LiAg$_{2}$VO$_{4}$ (I$\bar{4}$2m) | ML-G0W0 with spin-orbit coupling | estimated E$_{g}$: 2.89 eV
K$_{2}$Sr$_{2}$Th$_{3}$P$_{6}$ (Pmc2$_{1}$) | ML-GW (G₀W₀@HSE06) | estimated E$_{g}$: 1.54 eV
NaCl-type NaI | ML-HSE | estimated E$_{g}$: 4.71 eV
Li$_{3}$VSe$_{2}$S$_{2}$ (Cmm2) | ML-HSE | estimated E$_{g}$: 2.46 eV
Zn$_{3}$Ga$_{3}$N$_{5}$ (P$\bar{1}$) | ML-G0W0 with spin-orbit coupling | estimated E$_{g}$: 1.77 eV
Ba2Mg2Ga3SO8 (C2/m) | ML-HSE | estimated E$_{g}$: 2.52 eV
C$_{6}$H$_{16}$Cl$_{4}$N$_{2}$O$_{4}$Pd (P$\bar{1}$) | ML-HSE | estimated E$_{g}$: 3.45 eV
Ba4Mg3Zn10Ag2Ge4 (P3) | ML-HSE | estimated E$_{g}$: 0.00 eV
Mg$_{3}$TeSe$_{2}$ (P2$_{1}$2$_{1}$2) | ML-DD-r2SCANH with spin-orbit coupling | estimated E$_{g}$: 3.91 eV
CH$_{4}$Nb$_{2}$S (Pmc2$_{1}$) | ML-HSE | estimated E$_{g}$: 0.10 eV
ZrMoO$_{3}$ (R3c) | ML-HSEsol | estimated E$_{g}$: 2.43 eV
Rb$_{2}$BaIn$_{2}$BiTe$_{5}$S$_{2}$ (P2/m) | ML-HSE | estimated E$_{g}$: 0.04 eV